ML estimates (not first-principles results):

formula; space group; case; method; remark; result
stack with a mixed oxide of radium (50%) and scandium (50%) between amorphous SiO₂ and amorphous HfO₂; -; -; ML-r²SCAN; "a learned potential made the glass; this method failed a lab check; the HfO2 is largely crystalline"; threshold voltage shift ΔVth -0.701 V
La₂Ni₂GeSi; P6̄m2, hexagonal; neutral Vac_La defect, La-rich; ML-r²SCAN; -; defect formation energy 4.44 eV
Ni(001) in contact with Ga-terminated Ti₂GaC(0001); -; -; ML-r2SCAN+rVV10; this method failed a lab check; work of separation W_sep 4.29 J/m^2
BaCa(HfO₃)₂; Pmc2₁, orthorhombic; Vac_O defect; ML-r2SCAN with HSE06 band edges; further charges may be stable; (+1/0) level relative to the valence band maximum 4.52 eV
Sr₃Sc₂O₆; I4/mmm, tetragonal; Zr_Sc defect; ML-DD-RSH-CAM; further charges may be stable; (+1/0) level relative to the valence band maximum 4.66 eV
HfMn/amorphous Al₂O₃ gate stack, interfacial oxygen 4.5 nm⁻²; -; -; ML-r²SCAN; "a learned potential made the glass; this method failed a lab check"; effective work function (EWF) 3.69 eV
CdLa2O4; R-3m; (01-15) surface; ML-r2SCAN+rVV10; -; ionisation energy 5.04 eV
stack with a mixed oxide of actinium (50%) and tin (50%) between amorphous SiO₂ and amorphous HfO₂; -; -; ML-r²SCAN; "a learned potential made the glass; this method failed a lab check; the HfO2 is largely crystalline"; threshold voltage shift ΔVth -0.401 V
Sr₃P₄; Fdd2, orthorhombic; O_P defect; ML-DD-RSH-CAM; further charges may be stable; (0/−1) level relative to the valence band maximum 0.91 eV
amorphous As51Te37Se12; -; -; ML-r2SCAN+rVV10; a learned potential made the glass; mass density ρm 5.14 g cm⁻³
amorphous Si67Ca19Ba14 oxynitride with 16% N; -; -; ML-r2SCAN+rVV10; a learned potential made the glass; mass density ρm 3.17 g cm⁻³
cubic BeS(110) on apatite Ca₅P₃O₁₂F(0001); -; -; ML-r2SCAN+rVV10; this method failed a lab check; work of separation W_sep 0.71 J/m^2
LaZn₅ contact to α-Ga₂O₃(0001); -; -; ML-r2SCAN with HSE06 band edges; this method failed a lab check; electron barrier height 0.28 eV
amorphous Ge₃₇As₁₈Se₄₅; -; -; ML-r2SCAN+D3; a learned potential made the glass; energy of formation per atom -0.08 eV/atom
TiNbBi₂; P321, trigonal; -; ML-r2SCAN+rVV10; -; elastic shear modulus 35.7 GPa
amorphous Ge₄₇Ga₁₁Te₂₀S₂₂; -; -; an ML model of a learned potential; -; ρ_mass 4.60 g cm⁻³